# Output of a DFT surrogate for materials that may not exist (not simulated directly)

| Crystal | Symmetry | Case | Theory | Remark | Result |
|---|---|---|---|---|---|
| Ca₃Si₈P₁₄ | #14 | Hᵢ center, growth conditions most conducive to defect formation | ML-r2SCAN with HSE06 band edges | further charges may be stable | formation energy for EF in the middle of the band gap 1.10 eV |
| ZrO2 | P21/c | Zr vacancy, in the growth that favours it most | ML-r2SCAN with HSE06 band edges | further charges may be stable | formation energy for EF in the middle of the band gap 3.34 eV |
| CsNa₂P₁₁ | #155 | Csᵢ center, growth conditions most conducive to defect formation | ML-r2SCAN+rVV10 with HSE06 band edges | further charges may be stable | formation energy for EF in the middle of the band gap 1.71 eV |
| LiMgCdAlTe₄ | #82 | Cᵢ center | an ML model of the study of a defect (r2SCAN, against HSE06's band edges) | further charges may be stable | formation energy of the defect with the Fermi level at mid-gap, under growth conditions that favour it 4.72 eV |
| SrLa2IrO6 | Pnn2 | Sr on La's site, in the growth that favours it most | ML-r2SCAN with HSE06 band edges | further charges may be stable | formation energy for EF in the middle of the band gap -0.30 eV |
| C₁₅H₁₄O₄ | #2 | N_H center, growth conditions most conducive to defect formation | ML-r2SCAN with HSE06 band edges | further charges may be stable | formation energy for EF in the middle of the band gap 0.69 eV |
| Ni₂AlZr₂N₅ | #2 | Zr_Ni center, growth conditions most conducive to defect formation | ML-r2SCAN with HSE06 band edges | further charges may be stable | formation energy for EF in the middle of the band gap 1.75 eV |
| CuBr | Pnma | interstitial H | an ML model of the study of a defect (r2SCAN, against HSE06's band edges) | further charges may be stable | formation energy of the defect with the Fermi level at mid-gap, under growth conditions that favour it 1.54 eV |
| RbOH | #62 | V_H center, growth conditions most conducive to defect formation | ML-r2SCAN with HSE06 band edges | further charges may be stable | formation energy for EF in the middle of the band gap 0.66 eV |
| ZrSnO₄ | #8 | V_O center, growth conditions most conducive to defect formation | ML-r2SCAN with HSE06 band edges | further charges may be stable | formation energy for EF in the middle of the band gap 0.61 eV |
| SnGeSe₃ | #14 | V_Se center, growth conditions most conducive to defect formation | ML-r2SCAN+rVV10 with HSE06 band edges | further charges may be stable | formation energy for EF in the middle of the band gap 0.72 eV |
| Na8Si3Te8S2 | P2/c | Cl on Te's site, in the growth that favours it most | ML-r2SCAN+rVV10 with HSE06 band edges | further charges may be stable | formation energy for EF in the middle of the band gap 1.12 eV |
| ZnP₂S₆ | #15 | Ce_Zn center, growth conditions most conducive to defect formation | ML-r2SCAN with HSE06 band edges | further charges may be stable | formation energy for EF in the middle of the band gap 1.88 eV |
| BaZr₃TiO₉ | #72 | Ni_Ti center | an ML model of the study of a defect (r2SCAN, against HSE06's band edges, with one trapped carrier's self-interaction removed) | further charges may be stable | formation energy of the defect with the Fermi level at mid-gap, under growth conditions that favour it 0.60 eV |
| Zn₂SiS₂ | #44 | V_Si center, growth conditions most conducive to defect formation | ML-r2SCAN+rVV10 with HSE06 band edges | further charges may be stable | formation energy for EF in the middle of the band gap 2.26 eV |
| BaBi₂Nb₂O₉ | #36 | V_Ba center, growth conditions most conducive to defect formation | ML-r2SCAN with HSE06 band edges | further charges may be stable | formation energy for EF in the middle of the band gap 1.52 eV |